- Co3AlC in Pm-3m, (100) surface plane: ML-RPBE ΔE_H (RPBE) -0.34 eV
- Mg2Co5N4 in P-3m1, (0001) surface plane: ML-DFT (r2SCAN) ΔE_ads(OH) at the r²SCAN level -0.71 eV
- YPb in Pm-3m, (110) surface: ML-DFT (r2SCAN) r2SCAN-calculated fluorine adsorption energy ΔE_F -2.56 eV
- Ti4Fe3Co in Im-3m, (211) surface plane: ML-RPBE ΔE_H (RPBE) -0.79 eV
- V3Cd4Nb2 in R-3m, (0001) surface plane: an ML model of the study of adsorption in HSE06 (starting from r2SCAN's structures) E_ads(O) from HSE06 1.80 eV
- NiOs in Pmma, (011) surface plane: ML-RPBE E_ads of OH (RPBE) -0.31 eV
- ordered Sc2Se1.5S1.5 in Pmc2_1, (010) surface plane: ML-DFT (r2SCAN) r2SCAN-calculated hydrogen adsorption energy ΔE_H 0.47 eV
- Nb3Ni11Bi2 in I4/mmm, (001) surface plane: ML-RPBE ΔE_H (RPBE) 0.00 eV
- Fe2Co4NiBe in P4/mmm, (112) surface plane: an ML model of the study of adsorption in HSE06+D4 (starting from r2SCAN's structures) adsorption energy of hydrogen from HSE06 with the D4 dispersion correction -0.86 eV
- Nb5GaSn3 in P6_3/mcm, (11-21) surface plane: ML-DFT (r2SCAN) r2SCAN-calculated chlorine adsorption energy ΔE_Cl -2.43 eV
- Y4Ge2C in I4/mmm, (001) surface: ML-DFT (r2SCAN) ΔE_ads(H2O) at the r²SCAN level -0.71 eV
- KYPt4 in R-3m, (10-11) surface: ML-DFT (r2SCAN) r2SCAN-calculated fluorine adsorption energy ΔE_F -2.08 eV
- Co2InGe in Fm-3m, (100) surface: ML-RPBE E_ads of OH (RPBE) 0.09 eV
- CoIr2P2 in P4/mbm, (201) surface plane: ML-RPBE ΔE_S (RPBE) -0.89 eV
- YFe2AlC in Pnma, (101) surface plane: ML-DFT (r2SCAN) ΔE_ads(CO) at the r²SCAN level -2.39 eV
- Sc4HfN5 in F-43m, (100) surface: an ML model of the study of adsorption in HSE06 (starting from r2SCAN+rVV10's structures) E_ads(H) from HSE06 -0.28 eV
- TmBO3 in Pnma, (110) surface plane: an ML model of the study of adsorption in HSE06+D4 (starting from r2SCAN's structures) OH adsorption energy (HSE06+D4) 1.63 eV
- CaNiC2 in Amm2, (102) surface plane: an ML model of the study of adsorption in HSE06+D4 (starting from r2SCAN's structures) CO adsorption energy (HSE06+D4) -2.02 eV
- HfTe2 in P4_2/mnm, (110) surface plane: an ML model of the study of adsorption in HSE06+D4 (starting from r2SCAN's structures) adsorption energy of hydrogen from HSE06 with the D4 dispersion correction 0.39 eV
- Y3Ni13B2 in P6/mmm, (0001) surface plane: ML-RPBE ΔE_H (RPBE) -0.75 eV
- Ba2B in R-3m, (0001) surface plane: ML-RPBE ΔE_O (RPBE) -2.07 eV
- SrNi4C in P6/mmm, (10-12) surface plane: ML-RPBE ΔE_S (RPBE) -2.44 eV
- BaAu3Ga2 in Pnma, (111) surface: an ML model of the study of adsorption in HSE06 (starting from r2SCAN's structures) E_ads(H) from HSE06 -0.22 eV
- TaCoCuAl in F-43m, (100) surface plane: an ML model of the study of adsorption in HSE06+D4 (starting from r2SCAN+rVV10's structures) adsorption energy of oxygen from HSE06 with the D4 dispersion correction -2.29 eV
- CeTiCoPIr in R-3, (0001) surface plane: ML-RPBE ΔE_N (RPBE) -1.03 eV
- Ag2FeGeS2Se2 in C2, (100) surface plane: an ML model of the study of adsorption in HSE06 (starting from r2SCAN+rVV10's structures) E_ads(S) from HSE06 0.88 eV
- Pt6Zr5As in Immm, (123) surface: ML-RPBE E_ads of CH3 (RPBE) 0.45 eV
- La3LuO6 in Ia-3, (201) surface plane: ML-DFT (r2SCAN) ΔE_ads(CO) at the r²SCAN level -0.66 eV
- Be10Si9Ir12Ru7Au5 in Amm2, (001) surface: ML-RPBE ΔE_H (RPBE) -0.02 eV
- BiAuSe in P213, (211) surface: ML-RPBE ΔE_S (RPBE) 0.13 eV
- LaGaGeH in P3m1, (10-10) surface plane: ML-RPBE ΔE_H (RPBE) -0.08 eV
- Ta2Ni3Cu in P4mm, (104) surface plane: an ML model of the study of adsorption in HSE06+D4 (starting from r2SCAN+rVV10's structures) CO adsorption energy (HSE06+D4) -2.41 eV